Surrogate-model predictions

With ML-r2SCAN+rVV10, we obtain for Cmcm TiSi₂(021) grown on I4/mmm Y₂BiO₂(103) a work of interfacial separation of 1.24 J m-2. With ML-r2SCAN+rVV10, we obtain for Pm-3m MgAu(100) on P63/mmc Ti(10-10) a work of interfacial separation of 3.25 J m-2. Calculations on the Sc(0001)/wurtzite-type AlN(112̄0) interface with ML-r2SCAN+rVV10 (remark: this method failed its lab check) yield a work of separation (WoS) of 2.8 J m-2. With ML-r2SCAN+rVV10, we obtain for Fm-3m Co2FeAl(100) on Fm-3m Au(110) a work of interfacial separation of 3.5 J m-2. With ML-r2SCAN+rVV10, we obtain for P6₃/mmc Pr(0001) grown on Fm3̄m YH₂(110) a work of interfacial separation of 1.53 J m-2. Calculations on Pm-3n Nb3Sn(100) on Fm-3m Al(100) with ML-r2SCAN+rVV10 yield a work of interfacial separation of 3.4 J m-2. Calculations on Fm3̄m Pd(111) grown on P6₃/mmc CaIn₂P₂(0001) with ML-r2SCAN+rVV10 (remark: this method failed a lab check: work of separation) yield a work of interfacial separation of 2.98 J m-2. Calculations on I4/mmm SrGa4(112) on Fm-3m PbS(100) with ML-r2SCAN+rVV10 (remark: this method failed a lab check: work of separation) yield a work of interfacial separation of 0.78 J m-2. With ML-r2SCAN+rVV10, we obtain for Pm-3m Mg3NF3(100) on Fd-3m ZnCr2O4(100) a work of interfacial separation of 1.71 J m-2. Calculations on I4/mmm ZrAl₃(001) grown on Pnma PtGe(001) with ML-r2SCAN+rVV10 yield a work of interfacial separation of 2.54 J m-2. Calculations on C2/m AlNbO₄(001) grown on Fm3̄m GeTe(111) with ML-r2SCAN+rVV10 yield a work of interfacial separation of 0.35 J m-2.